| crystal | functional | remark | result |
|---|---|---|---|
| AlAs(110) (F-43m) with a WSe₂(0001) (P6₃/mmc) overlayer | ML-r2SCAN+rVV10 with HSE06 band edges | - | band offset VBM(WSe₂) − VBM(AlAs) 0.60 eV |
| P-3m1 MgBr2(0001) on P-421m BaTe3(100) | ML-r2SCAN+rVV10 with HSE06 band edges | - | band offset VBM(MgBr₂) − VBM(BaTe₃) -2.36 eV |
| LiRhO₂(10-14) (R-3m) with an AlP(110) (F-43m) overlayer | ML-r2SCAN+rVV10 with HSE06 band edges | - | band offset VBM(AlP) − VBM(LiRhO₂) 0.35 eV |
| C(100) (Fd-3m) with a Ca₃SnO(100) (Pm-3m) overlayer | ML-r2SCAN+rVV10 with HSE06 band edges | - | band offset VBM(Ca₃SnO) − VBM(C) 1.85 eV |
| Pnma Sb2S3(101) on R-3m KYO2(10-11) | ML-r2SCAN+rVV10 with HSE06 band edges | - | band offset VBM(Sb₂S₃) − VBM(KYO₂) 1.25 eV |
| SrN₂O₆(111) (Pa-3) with an InSb(110) (F-43m) overlayer | ML-r2SCAN+rVV10 with HSE06 band edges | - | band offset VBM(InSb) − VBM(SrN₂O₆) 4.98 eV |
| CuAlTe₂(001) (I-42d) with a SrBi₂O₄(100) (C2/m) overlayer | ML-r2SCAN+rVV10 with HSE06 band edges | - | band offset VBM(SrBi₂O₄) − VBM(CuAlTe₂) 0.04 eV |
| Fm-3m NaCl(100) on Fd-3m Bi2Sn2O7(110) | ML-r2SCAN+rVV10 with HSE06 band edges | - | band offset VBM(NaCl) − VBM(Bi₂Sn₂O₇) -0.59 eV |
| Cs₂PbCl₆(111) (Fm-3m) with an Al₄C₃(0001) (R-3m) overlayer | ML-r2SCAN+rVV10 with HSE06 band edges | - | band offset VBM(Al₄C₃) − VBM(Cs₂PbCl₆) 1.73 eV |
| SnO₂(100) (P4₂/mnm) with a MoSe₂(0001) (P6₃/mmc) overlayer, lattice match 2 | ML-r2SCAN+rVV10 with HSE06 band edges | - | band offset VBM(MoSe₂) − VBM(SnO₂) 3.13 eV |
| P-421m BaSe3(001) on Pnna BiTaO4(110) | ML-r2SCAN+rVV10 with HSE06 band edges | - | band offset VBM(BaSe₃) − VBM(BiTaO₄) 1.68 eV |
| HfO₂(010) (Pbca) with a HfO₂(110) (Fm-3m) overlayer | ML-r2SCAN+rVV10 with HSE06 band edges | - | band offset VBM(film) − VBM(substrate) 0.41 eV |
| GdNbO₄(010) (C2/c) with a BaO(100) (Fm-3m) overlayer | ML-r2SCAN+rVV10 with HSE06 band edges | 4f levels left out | band offset VBM(BaO) − VBM(GdNbO₄) 2.17 eV |
| Pm-3m CsPbBr3(110) on Pnma MgB4(001) | ML-r2SCAN+rVV10 with HSE06 band edges | - | band offset VBM(CsPbBr₃) − VBM(MgB₄) -0.73 eV |
| ZnGeAs₂(110) (I-42d) with a Gd₃BiO₃(100) (C2/m) overlayer | ML-r2SCAN+rVV10 with HSE06 band edges | 4f levels left out | band offset VBM(Gd₃BiO₃) − VBM(ZnGeAs₂) 0.98 eV |
| MnO₂(100) (P4₂/mnm) with a DyNiSb(110) (F-43m) overlayer | ML-r2SCAN+rVV10 with HSE06 band edges | 4f levels left out | band offset VBM(DyNiSb) − VBM(MnO₂) 1.51 eV |
| Cu₂SiSe₃(010) (Cc) with a Si(110) (Fd-3m) overlayer | ML-r2SCAN+rVV10 with HSE06 band edges | - | band offset VBM(Si) − VBM(Cu₂SiSe₃) 0.07 eV |
| SnO(001) (P4/nmm) with a KZnF₃(100) (Pm-3m) overlayer | ML-r2SCAN+rVV10 with HSE06 band edges | - | band offset VBM(KZnF₃) − VBM(SnO) -3.34 eV |
| MoSe₂(0001) (P6₃/mmc) with a Ge(100) (Fd-3m) overlayer | ML-r2SCAN+rVV10 with HSE06 band edges | - | band offset VBM(Ge) − VBM(MoSe₂) 0.83 eV |
| MgRh₂O₄(100) (Fd-3m) with a CrN(100) (Fm-3m) overlayer | ML-r2SCAN+rVV10 with HSE06 band edges | - | band offset VBM(CrN) − VBM(MgRh₂O₄) 0.42 eV |
| CuInSe₂(103) (I-42d) with a MgTe(11-20) (P6₃mc) overlayer | ML-r2SCAN+rVV10 with HSE06 band edges | - | band offset VBM(MgTe) − VBM(CuInSe₂) -0.66 eV |
| Cu₃AsS₄(010) (Pmn2₁) with a ZrO₂(100) (Pca2₁) overlayer | ML-r2SCAN+rVV10 with HSE06 band edges | - | band offset VBM(ZrO₂) − VBM(Cu₃AsS₄) -2.79 eV |
| AlF₃(0001) (R-3c) with a LiH(100) (Fm-3m) overlayer | ML-r2SCAN+rVV10 with HSE06 band edges | - | band offset VBM(LiH) − VBM(AlF₃) 6.69 eV |
| LiI(110) (Fm-3m) with a CaMgC₂O₆(10-14) (R-3) overlayer | ML-r2SCAN+rVV10 with HSE06 band edges | - | band offset VBM(CaMgC₂O₆) − VBM(LiI) -2.50 eV |